Within ML-r2SCAN+rVV10 with HSE06 band edges, W_Sb in SbScSe3 (P21/m) (in the growth that favours it most) (remark: further charges may be stable) is found to have a defect formation enthalpy with the Fermi energy at midgap of 1.64 eV.
Within ML-r2SCAN with HSE06 band edges, Va_Ge in Ge2N2Sr (P42mc) (in the growth that favours it most) (remark: further charges may be stable) is found to have a defect formation enthalpy with the Fermi energy at midgap of 3.18 eV.
Within ML-r2SCAN with HSE06 band edges, Mg_Al in Al4As4SZn (R3m) (in the growth that favours it most) (remark: further charges may be stable) is found to have a defect formation enthalpy with the Fermi energy at midgap of 0.57 eV.
Within ML-r2SCAN with HSE06 band edges, C_As in AsCaCu (P63/mmc) (in the growth that favours it most) (remark: further charges may be stable) is found to have a defect formation enthalpy with the Fermi energy at midgap of 1.98 eV.
Ru on Ti's site in TiRu2O7 (P21/c) was studied in an ML model of the study of a defect (r2SCAN, against HSE06's band edges) (remark: further charges may be stable), where its mid-gap defect formation energy in the most favourable chemical-potential limit equals -0.16 eV.
La on Ba's site in BaMgAsF (P4/nmm) (in the growth that favours it most) was studied in ML-r2SCAN with HSE06 band edges (remark: further charges may be stable), where its defect formation enthalpy with the Fermi energy at midgap equals -0.23 eV.
Rb on Mg's site in MgCdTe2 (Cm) (in the growth that favours it most) was studied in ML-r2SCAN+rVV10 with HSE06 band edges (remark: further charges may be stable), where its defect formation enthalpy with the Fermi energy at midgap equals 1.51 eV.
Within ML-r2SCAN with HSE06 band edges, Li on Cd's site in Al6Cd3Bi2Te7S2 (Cc) (in the growth that favours it most) (remark: further charges may be stable) is found to have a defect formation enthalpy with the Fermi energy at midgap of 0.39 eV.
H_i in olivine-type dicalcium germanate was studied in an ML model of the study of a defect (r2SCAN, against HSE06's band edges) (remark: further charges may be stable), where its mid-gap defect formation energy in the most favourable chemical-potential limit equals 0.60 eV.
Within an ML model of the study of a defect (r2SCAN, against HSE06's band edges), Cu_Al in ordered Ga0.5Al0.5As0.5P0.5 (R3m) (remark: further charges may be stable) is found to have a mid-gap defect formation energy in the most favourable chemical-potential limit of 1.01 eV.
Within an ML model of the study of a defect (r2SCAN+rVV10, against HSE06's band edges), H_i in GaS (gallium monosulfide) (P63/mmc) (remark: further charges may be stable) is found to have a mid-gap defect formation energy in the most favourable chemical-potential limit of 1.92 eV.
F_S in Ni3S8Ta2 (Pbam) (in the growth that favours it most) was studied in ML-r2SCAN with HSE06 band edges (remark: further charges may be stable), where its defect formation enthalpy with the Fermi energy at midgap equals 0.80 eV.
N on O's site in Ba3MoO6 (R-3) was studied in an ML model of the study of a defect (r2SCAN, against HSE06's band edges) (remark: further charges may be stable), where its mid-gap defect formation energy in the most favourable chemical-potential limit equals 2.20 eV.
Zr_In in InF3 (indium trifluoride) (R-3c) (in the growth that favours it most) was studied in ML-r2SCAN with HSE06 band edges (remark: further charges may be stable), where its defect formation enthalpy with the Fermi energy at midgap equals -2.20 eV.
Al_Ge in GeO8Zr3 (C222) (in the growth that favours it most) was studied in ML-r2SCAN with HSE06 band edges (remark: further charges may be stable), where its defect formation enthalpy with the Fermi energy at midgap equals 0.03 eV.
N on O's site in BeO (P42/mnm) (in the growth that favours it most) was studied in ML-r2SCAN with HSE06 band edges (remark: further charges may be stable), where its defect formation enthalpy with the Fermi energy at midgap equals 0.91 eV.
P vacancy in La2P2S6 (P21/c) (in the growth that favours it most) was studied in ML-r2SCAN with HSE06 band edges (remark: further charges may be stable), where its defect formation enthalpy with the Fermi energy at midgap equals 1.30 eV.
Within ML-r2SCAN with HSE06 band edges, Pd_Ag in AgAl2Cd4NaS8 (Pna21) (in the growth that favours it most) (remark: further charges may be stable) is found to have a defect formation enthalpy with the Fermi energy at midgap of 1.06 eV.
Cl_S in BS (boron monosulfide) (R-3m) (in the growth that favours it most) was studied in ML-r2SCAN+rVV10 with HSE06 band edges (remark: further charges may be stable), where its defect formation enthalpy with the Fermi energy at midgap equals 3.18 eV.
C_Sb in AgBaSb (P63/mmc) (in the growth that favours it most) was studied in ML-r2SCAN+rVV10 with HSE06 band edges (remark: further charges may be stable), where its defect formation enthalpy with the Fermi energy at midgap equals 3.54 eV.
Zn on Mg's site in MgZn2S3 (Imm2) (in the growth that favours it most) was studied in ML-r2SCAN with HSE06 band edges (remark: further charges may be stable), where its defect formation enthalpy with the Fermi energy at midgap equals -0.06 eV.
O_Sb in ordered In0.5Al0.5Sb (P-4m2) was studied in an ML model of the study of a defect (r2SCAN+rVV10, against HSE06's band edges) (remark: further charges may be stable), where its mid-gap defect formation energy in the most favourable chemical-potential limit equals 3.03 eV.
Within ML-r2SCAN+rVV10 with HSE06 band edges, S_i in ordered Hg0.125Mg0.875S (Pmn21) (in the growth that favours it most) (remark: further charges may be stable) is found to have a defect formation enthalpy with the Fermi energy at midgap of 1.45 eV.
Within an ML model of the study of a defect (r2SCAN, against HSE06's band edges, with one trapped carrier's self-interaction removed), Si on Ga's site in SrGa2O4 (P21/c) (remark: further charges may be stable) is found to have a mid-gap defect formation energy in the most favourable chemical-potential limit of -0.92 eV.